trigonal Mg2CdAs2 [P3m1, no. 156], vacancy on the magnesium sublattice, in the growth that favours it most; ML-r2SCAN with HSE06 band edges (remark: further charges may be stable); formation energy (E_F = E_g/2): 0.69 eV
orthorhombic BiInS2 [Pnma, no. 62], indium interstitial, in the growth that favours it most; ML-r2SCAN+rVV10 with HSE06 band edges (remark: further charges may be stable); formation energy (E_F = E_g/2): 1.03 eV
tetragonal AgCd2InS4 [I-42m, no. 121], substitutional yttrium impurity at the cadmium site, in the growth that favours it most; ML-r2SCAN+rVV10 with HSE06 band edges (remark: further charges may be stable); formation energy (E_F = E_g/2): 0.96 eV
tetragonal Mg2HgCdS4 [I-42m, no. 121], substitutional iron impurity at the magnesium site, in the growth that favours it most; ML-r2SCAN with HSE06 band edges (remark: further charges may be stable); formation energy (E_F = E_g/2): 0.15 eV
Zn15BeO16 [Cm], Li on Be's site, in the growth that favours it most; ML-r2SCAN with HSE06 band edges (remark: further charges may be stable); formation energy (E_F = E_g/2): 0.67 eV
monoclinic BaSe2 [C2/c, no. 15], substitutional ruthenium impurity at the selenium site, in the growth that favours it most; ML-r2SCAN+rVV10 with HSE06 band edges (remark: further charges may be stable); formation energy (E_F = E_g/2): 3.90 eV
monoclinic Na3ScF6, hydrogen at an interstitial site, in the growth that favours it most; ML-r2SCAN with HSE06 band edges (remark: further charges may be stable); formation energy (E_F = E_g/2): 1.03 eV
tetragonal Li2PbSiS4 [I-42m, no. 121], substitutional chlorine impurity at the sulfur site, in the growth that favours it most; ML-r2SCAN+rVV10 with HSE06 band edges (remark: further charges may be stable); formation energy (E_F = E_g/2): 0.44 eV
CaSiO3 [P-1], Dy on Ca's site, in the growth that favours it most; ML-r2SCAN with HSE06 band edges (remark: further charges may be stable); formation energy (E_F = E_g/2): -0.86 eV
monoclinic YNbO4 [C2/c, no. 15], substitutional fluorine impurity at the oxygen site, in the growth that favours it most; ML-r2SCAN with HSE06 band edges (remark: further charges may be stable); formation energy (E_F = E_g/2): -0.51 eV
TlAlGeS3 [P21/m], B on Ge's site, in the growth that favours it most; ML-r2SCAN with HSE06 band edges (remark: further charges may be stable); formation energy (E_F = E_g/2): 1.50 eV
monoclinic AgMgInTe3 [Cm, no. 8], antisite magnesium on the indium sublattice, in the growth that favours it most; ML-r2SCAN+rVV10 with HSE06 band edges (remark: further charges may be stable); formation energy (E_F = E_g/2): 0.12 eV
NaDySe2 [R-3m], As on Se's site; an ML model of the study of a defect (r2SCAN+rVV10, against HSE06's band edges, with one trapped carrier's self-interaction removed) (remark: further charges may be stable); defect formation enthalpy at mid-gap E_F under the growth conditions most favourable to the defect: 0.85 eV
ZnTlPSe [R3m], W on Tl's site; an ML model of the study of a defect (r2SCAN+rVV10, against HSE06's band edges) (remark: further charges may be stable); defect formation enthalpy at mid-gap E_F under the growth conditions most favourable to the defect: 3.20 eV
monoclinic YTaO4 [P2/c, no. 13], substitutional nickel impurity at the yttrium site, in the growth that favours it most; ML-r2SCAN with HSE06 band edges (remark: further charges may be stable); formation energy (E_F = E_g/2): 0.90 eV
Zn2CdGeSeS3 [Cm], interstitial H; an ML model of the study of a defect (r2SCAN, against HSE06's band edges) (remark: further charges may be stable); defect formation enthalpy at mid-gap E_F under the growth conditions most favourable to the defect: 1.63 eV
monoclinic PdSnSe3 [C2/m, no. 12], substitutional chlorine impurity at the selenium site; an ML model of the study of a defect (r2SCAN, against HSE06's band edges, with one trapped carrier's self-interaction removed) (remark: further charges may be stable); defect formation enthalpy at mid-gap E_F under the growth conditions most favourable to the defect: 0.65 eV
BiZnF7 [Imma], Zn on Bi's site, in the growth that favours it most; ML-r2SCAN+rVV10 with HSE06 band edges (remark: further charges may be stable); formation energy (E_F = E_g/2): 3.78 eV
tetragonal LiAl2AsS2 [I-4m2, no. 119], substitutional germanium impurity at the arsenic site; an ML model of the study of a defect (r2SCAN+rVV10, against HSE06's band edges) (remark: further charges may be stable); defect formation enthalpy at mid-gap E_F under the growth conditions most favourable to the defect: 1.02 eV
orthorhombic AgBi2InS5 [Cmc2_1, no. 36], substitutional magnesium impurity at the indium site, in the growth that favours it most; ML-r2SCAN with HSE06 band edges (remark: further charges may be stable); formation energy (E_F = E_g/2): -0.06 eV
cubic CaS [Fm-3m, no. 225], sulfur interstitial, in the growth that favours it most; ML-r2SCAN+rVV10 with HSE06 band edges (remark: further charges may be stable); formation energy (E_F = E_g/2): 2.09 eV
tetragonal HgBe3Te4 [P-4m2, no. 115], antisite tellurium on the beryllium sublattice, in the growth that favours it most; ML-r2SCAN+rVV10 with HSE06 band edges (remark: further charges may be stable); formation energy (E_F = E_g/2): 1.91 eV
cubic Cs2Te [Fm-3m, no. 225], cesium interstitial, in the growth that favours it most; ML-r2SCAN+rVV10 with HSE06 band edges (remark: further charges may be stable); formation energy (E_F = E_g/2): -0.23 eV
monoclinic Ca3ZrSi2O9 [P2_1/c, no. 14], substitutional nitrogen impurity at the oxygen site, in the growth that favours it most; ML-r2SCAN with HSE06 band edges (remark: further charges may be stable); formation energy (E_F = E_g/2): 1.26 eV
Cu3Ga4PS6 [R3], interstitial Se; an ML model of the study of a defect (r2SCAN+rVV10, against HSE06's band edges) (remark: further charges may be stable); defect formation enthalpy at mid-gap E_F under the growth conditions most favourable to the defect: 3.12 eV
orthorhombic P2O5 [Pnma, no. 62], aluminum at an interstitial site, in the growth that favours it most; ML-r2SCAN+rVV10 with HSE06 band edges (remark: further charges may be stable); formation energy (E_F = E_g/2): 4.25 eV
triclinic Sr3Ga4O9 [P-1, no. 2], palladium at an interstitial site; an ML model of the study of a defect (r2SCAN, against HSE06's band edges) (remark: further charges may be stable); defect formation enthalpy at mid-gap E_F under the growth conditions most favourable to the defect: 1.98 eV
trigonal YNaTe2 [P3m1, no. 156], substitutional ruthenium impurity at the yttrium site, in the growth that favours it most; ML-r2SCAN+rVV10 with HSE06 band edges (remark: further charges may be stable); formation energy (E_F = E_g/2): 1.80 eV
monoclinic Sr2GeTe2Se2 [P2_1/m, no. 11], substitutional iron impurity at the germanium site, in the growth that favours it most; ML-r2SCAN+rVV10 with HSE06 band edges (remark: further charges may be stable); formation energy (E_F = E_g/2): 0.38 eV
monoclinic Na2Hg3S4 [C2/m, no. 12], substitutional fluorine impurity at the sulfur site, in the growth that favours it most; ML-r2SCAN+rVV10 with HSE06 band edges (remark: further charges may be stable); formation energy (E_F = E_g/2): 0.95 eV
hexagonal MoOS [P-6m2, no. 187], oxygen interstitial, in the growth that favours it most; ML-r2SCAN+rVV10 with HSE06 band edges (remark: further charges may be stable); formation energy (E_F = E_g/2): 3.05 eV
cubic InAs [F-43m, no. 216], substitutional cerium impurity at the indium site; an ML model of the study of a defect (r2SCAN+rVV10, against HSE06's band edges) (remark: further charges may be stable); defect formation enthalpy at mid-gap E_F under the growth conditions most favourable to the defect: 2.06 eV